Output of a DFT surrogate for known or invented materials (not simulated directly)

ML-r2SCAN+rVV10 gives amorphous B81Ba19 oxynitride with 12% N (remark: a learned potential made the glass) a Young's modulus E of 45.5 GPa.
ML-r2SCAN gives AgBSeS in I-42d, tetragonal a predicted E_gap of 2.15 eV.